Approximate values from a learned model for known or invented materials:

the Pm-3m CsHgF3(110)/P4_2/mnm SnO2(100) heterojunction, fit 3 was studied in ML-r2SCAN+rVV10 with HSE06 band edges, where its valence band lineup (film measured from the substrate) equals 0.69 eV.
Within ML-r2SCAN meta-GGA, a (110)-oriented surface of orthorhombic SrIn2SnN4 (Pmn2_1) is found to have an energy of hydrogen adsorption with the regularized-restored SCAN (r²SCAN) functional of -0.97 eV.
Within ML-r2SCAN meta-GGA, a (011)-oriented surface of orthorhombic Y2MgGa3 (Fmmm) is found to have a workfunction of 3.57 eV.
Within ML-r2SCAN meta-GGA, monoclinic Li7Ho8CuO16 (Pm) is found to have a shear modulus of 60 GPa.
Within ML-r2SCAN meta-GGA, Ho and Ta on each other's sites in Ho3TaO7 (C2221) (charge: 0) is found to have a swap energy ΔE_swap for two nearby atoms of 1.76 eV.
glassy Si0.55Sr0.3Al0.15O1.39N0.15 was studied in ML-HSE06 hybrid DFT (remark: a learned potential made the glass), where its estimated energy gap including band tails equals 4.68 eV.
Within ML-r2SCAN meta-GGA, hexagonal Ho3Zr2Al4 (P6_3/mcm) (remark: 4f levels left out) is found to have an estimated band gap of 0.00 eV.
Within ML-r2SCAN meta-GGA, monoclinic Sr3Co3Au (P2_1/m) is found to have an estimated band gap of 0.00 eV.
Within ML-r2SCAN+rVV10, a (110)-oriented surface of tetragonal RbMg4Sb3 (P4/mmm) is found to have an IP of 4.01 eV.
Within ML-r2SCAN+rVV10 with HSE06 band edges, the ZrSiSe/1L SnS2 contact (remark: this method failed a lab check) is found to have a Schottky barrier height for electrons of 0.28 eV.
The (101) surface of AuAlSi2 (Pm) was studied in ML-RPBE, where its hydrogen adsorption energy calculated with the RPBE functional equals -0.43 eV.
Within ML-r2SCAN meta-GGA, monoclinic LaH(CN2) (P2_1/m) is found to have an estimated band gap of 3.41 eV.
Within ML-r2SCAN meta-GGA, Al and Si on each other's sites in La8Al4Si4B5 (Cm) (charge: 0) is found to have a swap energy ΔE_swap for two nearby atoms of 0.18 eV.
glassy As41Te30Ge17Se12 was studied in ML-r2SCAN+rVV10 (remark: a learned potential made the glass), where its E equals 22.4 GPa.
A (10-1)-oriented surface of monoclinic Cs2NaRh(CN)6 (P2_1/c) (from the bulk band edges) was studied in ML-r2SCAN meta-GGA, where its IP equals 8.03 eV.
The (001) surface of Ta3O (P42/n) was studied in ML-r2SCAN meta-GGA, where its surface energy per unit area equals 2.23 J m-2.
Within ML-r2SCAN meta-GGA, a (010)-oriented surface of monoclinic Zn2BTaN4 (Pc) is found to have an IP of 5.27 eV.
the Fm-3m ErAs(100)/Pnnm NaP2(101) interface was studied in ML-r2SCAN+rVV10 with HSE06 band edges (remark: this method failed a lab check; 4f levels left out), where its Schottky barrier height for electrons equals 0.86 eV.
A (11-21)-oriented surface of trigonal PrAl3O2 (P312) was studied in ML-DFT (PBEsol), where its surface energy per unit area equals 0.88 J m-2.
Within ML-HSE06 hybrid DFT, rhombohedral RbIrSe2 (R-3m) is found to have an estimated band gap of 1.85 eV.
tetragonal Ni4PdPt4 (I4/mmm) was studied in ML-DFT (PBEsol), where its shear modulus equals 94 GPa.
amorphous Sn45Ga45Si10 oxide was studied in ML-r2SCAN+rVV10 (remark: a learned potential made the glass), where its E equals 121 GPa.
Within ML-r2SCAN meta-GGA, rhombohedral ScZr2TaC2As2 (R-3m) is found to have an estimated band gap of 0.00 eV.
amorphous Ta51B23Y21Al5 oxynitride with 42% N was studied in ML-r2SCAN with HSE06's shift (remark: a learned potential made the glass; this method failed a lab check), where its estimated optical band gap E_g from the Tauc plot equals 3.48 eV.